Formula & Symmetry & System & Functional & Remark & Result \\
\hline
ZnCaSi$_3$O$_8$ & P$\bar{1}$ & absolute temperature 300 K & ML-r2SCAN+U & - & isotopically pure lattice thermal conductivity 2.55 W/(m K) \\
ZrCa$_2$O$_4$ & Pbam & V$_\text{O}$ center & ML-r2SCAN with HSE06 band edges & further charges may be stable & transition level ε(0/1+) measured from the VBM 4.19 eV \\
GeSe (germanium(II) selenide) & Cmc2$_1$ & - & ML-r2SCAN+rVV10 & - & mean κ$_{lat}$ at 300 K with no phonon–isotope scattering (r2SCAN phonon BTE) 5.4 W/(m K) \\
MgBeCd2S4 & Pbca & - & ML-DFT (r2SCAN) & - & total (electronic + ionic) dielectric constant 8.5 \\
cubic PrMg$_2$(110) deposited on cubic AlSb(110) & - & - & ML-r2SCAN+rVV10 with HSE06 band edges & this method failed a lab check; 4f levels left out & n-type SBH 0.85 eV \\
MgBeZnGe2P6 & Pmn21 & Zn vacancy & ML-DD-RSH-CAM & further charges may be stable & transition level ε(0/1+) measured from the VBM 0.39 eV \\
PtIr$_2$Al$_3$ & P4/mmm & - & ML-DFT (r2SCAN) & - & compression modulus 227 GPa \\
I-43m Li3NbO4(100) on Fd-3m Co3O4(100) & - & - & ML-r2SCAN+rVV10 with HSE06 band edges & - & valence band discontinuity ΔE$_v$ (positive if higher in the film) -0.40 eV \\
Be$_2$Mg$_5$Hf$_2$Si$_2$B$_{12}$ & P$\bar{3}$m1 & - & ML-r2SCAN+rVV10 & - & predicted band gap 0.00 eV \\
monolayer PdS2 on NbN(100) & - & - & ML-r2SCAN+rVV10 with HSE06 band edges & this method failed a lab check & n-type SBH 0.80 eV \\
orthorhombic Pt$_3$Ge$_2$(001)/hexagonal Hf$_5$Al$_3$N(10$\bar{1}$0) stack & - & - & ML-r2SCAN+rVV10 & this method failed a lab check & interfacial work of separation 3.46 J/m^2 \\
a-Ti$_{0.6}$Al$_{0.4}$O$_{1.31}$N$_{0.33}$/GaSb & - & - & ML-r2SCAN with hybrid band edges & a learned potential made the glass; this method failed a lab check & conduction band offset (CBO, barrier for electrons) 0.87 eV \\